Neural-network predictions for real and hypothetical materials (not simulated directly).

Calculations on Sc2Pd4GaAl intermetallic (space group R-3m) with ML-DFT (r2SCAN) yield a product of electrical resistivity ρ and carrier mean free path λ of 11.0 ×10⁻¹⁶ Ω m².

With ML-DFT (r2SCAN), we obtain for La4AlRh12 intermetallic (space group Im-3m) a product of electrical resistivity ρ and carrier mean free path λ of 11.7 ×10⁻¹⁶ Ω m².

With ML-DFT (r2SCAN), we obtain for La2Ni2Zn intermetallic (space group C2/c) a product of electrical resistivity ρ and carrier mean free path λ of 21.6 ×10⁻¹⁶ Ω m².

With ML-DFT (r2SCAN), we obtain for Fe3Ni2Pt intermetallic (space group P3212) a product of electrical resistivity ρ and carrier mean free path λ of 11.1 ×10⁻¹⁶ Ω m².

With ML-DFT (r2SCAN), we obtain for Ni9As2Te2 (space group I-4m2) a product of electrical resistivity ρ and carrier mean free path λ of 13.6 ×10⁻¹⁶ Ω m².

With ML-DFT (r2SCAN), we obtain for Al3Ga2Ge2Pd4 (space group P312) a product of electrical resistivity ρ and carrier mean free path λ of 14.5 ×10⁻¹⁶ Ω m².

Calculations on europium ytterbium niobium oxide (Eu2YbNbO6) (space group C2/m) with ML-DFT (r2SCAN) yield a product of electrical resistivity ρ and carrier mean free path λ of 84 ×10⁻¹⁶ Ω m².

Calculations on lanthanum ruthenium bismuth oxide (La6Ru3Bi2O) (space group C2/m) with ML-r²SCAN+rVV10 yield a product of electrical resistivity ρ and carrier mean free path λ of 54.0 ×10⁻¹⁶ Ω m².

With ML-DFT (r2SCAN), we obtain for cadmium magnesium bismuth oxide (CdMgBiO6) (space group P-31c) a product of electrical resistivity ρ and carrier mean free path λ of 36.9 ×10⁻¹⁶ Ω m².

With ML-DFT (r2SCAN), we obtain for Ti6Zn5In intermetallic (space group Immm) a product of electrical resistivity ρ and carrier mean free path λ of 17.9 ×10⁻¹⁶ Ω m².

Calculations on lanthanum aluminum telluride (La4Al2Te) (space group C2/m) with ML-DFT (r2SCAN) yield a product of electrical resistivity ρ and carrier mean free path λ of 33.8 ×10⁻¹⁶ Ω m².

With ML-DFT (r2SCAN), we obtain for La2Mn3Zn6Pd3 (space group P-6) a product of electrical resistivity ρ and carrier mean free path λ of 22.3 ×10⁻¹⁶ Ω m².